Estimates, from a fitted model

Columns: ML-estimated static dielectric constant; ML-estimated shear modulus [GPa]; ML-estimated thermal conductivity k [W/(cm K)]; ML-estimated heat of formation [eV/atom]; ML-estimated melting point [kelvin]
gallium cobalt oxide GaCoO3 | 13 101 0.092 -1.8 1755
S0.95Te0.05O3 | 5.1 9.2 0.0269 -1.2 346
zinc tungsten oxide Zn3WO6 | 23 54 0.0259 -1.9 1595
Rb2NaLaB2O6 | 10 25.8 0.0127 -2.7 1407
TaCrSnO6 | 18 109 0.072 -2.5 2126
VBi2P2RhO12 | 16 39.7 0.0173 -2.0 1226
CdO3Zr | 20 62 0.052 -2.8 2092
Mg3Bi(SeO3)2O2I | 10 30.4 0.0145 -1.8 1279
MgAsH3O5 | 6.1 28.5 0.0279 -1.7 872
calcium titanium oxide Ca2Ti2O5 | 30 71 0.0281 -3.3 2127
Sm4O3N2 | 24 61 0.0246 -2.9 2085
strontium neodymium aluminum oxide SrNdAlO4 | 17 91 0.0335 -3.6 2041
Pr7BTa2O17 | 23 62 0.0113 -3.6 2162
CaSi2(YO4)2 | 10 61 0.0293 -3.6 2034
Tb7CoSe3O9 | 16 55 0.0237 -3.3 2078
cesium potassium bromide Cs0.98K0.02Br | 6.6 8.3 0.0080 -2.1 901
AgBiMoTeO8 | 26 33.5 0.0107 -1.3 1053
sodium lanthanum titanium oxide NaLaTiO4 | 39 58 0.0195 -3.3 1799
triclinic BaZn(OH)4·H2O (P-1, #2) | 8 17.1 0.0159 -1.5 738
strontium cobalt hafnium sulfide Sr2CoHf2S7 | 18 28.8 0.0096 -1.8 1585
KRbP2O6 | 5.9 16.1 0.0137 -2.6 990
AlW3S6I4C | 8 13.4 0.0230 -0.54 1024
SrWON1.9Cs0.1 | 39 73 0.0401 -1.5 1646
cubic calcium iron titanium oxide CaFe3Ti4O12 (Im-3, #204) | 80 97 0.0249 -2.8 1794
CeTiPO6 | 17 56 0.0294 -3.3 1777
In0.18Cu3.82H6I2O6 | 7.1 15.7 0.0193 -0.9 770
hexagonal aluminum monosulfide (P-6m2, #187) | 8 20.4 0.139 -1.2 1388
magnesium mercury sulfide Mg2HgS5 | 12 25.9 0.0137 -0.9 1057
Ca2ZnTeO6 | 15 64 0.0260 -2.4 1852
SbSe3Tl3 | 34 6.4 0.00318 -0.35 624
Zn2Te2.92Ti0.08O8 | 17 20.9 0.0139 -1.4 1037
HoBiO3 | 32 45.1 0.0150 -2.5 1692